Learned estimates of DFT results for known or invented materials.

Calculations on NiB₂GeO₆ (space group R3, rhombohedral) (300 K) with ML-r2SCAN+U yield a phonon thermal conductivity of the isotopically pure crystal of 19.5 W/(m K). Calculations on In₂Ba₃O₆ (space group I4/mmm, tetragonal) with ML-r2SCAN meta-GGA yield an isotopically pure average lattice thermal conductivity at 300 K (r2SCAN, BTE) of 2.45 W/(m K). With ML-r2SCAN meta-GGA, we obtain for Al₃Ca₃N₅ (space group C2/c, monoclinic) an isotopically pure average lattice thermal conductivity at 300 K (r2SCAN, BTE) of 4.1 W/(m K). With ML-r2SCAN+rVV10, we obtain for NbTaK₂O₆ (space group R3m, rhombohedral) an isotopically pure average lattice thermal conductivity at 300 K (r2SCAN, BTE) of 4.8 W/(m K). With ML-r2SCAN+rVV10, we obtain for TaKBr₃Cl₃ (space group R3m, rhombohedral) (300 K) a phonon thermal conductivity of the isotopically pure crystal of 0.38 W/(m K). With ML-r2SCAN meta-GGA, we obtain for TmPO4 (space group I41/amd) (at 300 K) a phonon thermal conductivity of the isotopically pure crystal of 16.8 W/(m K). With ML-r2SCAN+rVV10, we obtain for C₁₀H₁₁F₄N₃O₆ (space group C2, monoclinic) (300 K) a phonon thermal conductivity of the isotopically pure crystal of 1.30 W/(m K). With ML-r2SCAN meta-GGA, we obtain for Cd₄RbP₃ (space group P4/mmm, tetragonal) (300 K) a phonon thermal conductivity of the isotopically pure crystal of 1.20 W/(m K). With ML-r2SCAN meta-GGA, we obtain for AlTlO₃ (space group P-3, trigonal) an isotopically pure average lattice thermal conductivity at 300 K (r2SCAN, BTE) of 7.3 W/(m K). Calculations on Cs2SnGeSb2Te6 (space group C2/m) (at 300 K) with ML-r2SCAN meta-GGA yield a phonon thermal conductivity of the isotopically pure crystal of 0.37 W/(m K). Calculations on Sr2MgTeO6 (space group C2/m) (at 300 K) with ML-r2SCAN meta-GGA yield a phonon thermal conductivity of the isotopically pure crystal of 2.28 W/(m K). With ML-r2SCAN meta-GGA, we obtain for NbTaZrON₄ (space group Cmc2₁, orthorhombic) an isotopically pure average lattice thermal conductivity at 300 K (r2SCAN, BTE) of 11.3 W/(m K). Calculations on CaMgSe2 (space group R-3m) (at 300 K) with ML-r2SCAN+rVV10 yield a phonon thermal conductivity of the isotopically pure crystal of 6.7 W/(m K). Calculations on FeZrHfSi₃S₁₂ (space group C2/c, monoclinic) with ML-r2SCAN meta-GGA yield an isotopically pure average lattice thermal conductivity at 300 K (r2SCAN, BTE) of 2.14 W/(m K). Calculations on SiSbTe₃ (space group R-3, rhombohedral) (300 K) with ML-r2SCAN+rVV10 yield a phonon thermal conductivity of the isotopically pure crystal of 1.92 W/(m K). Calculations on Sc₃Ra₃HO₇ (space group I4/mmm, tetragonal) (300 K) with ML-r2SCAN meta-GGA yield a phonon thermal conductivity of the isotopically pure crystal of 4.1 W/(m K).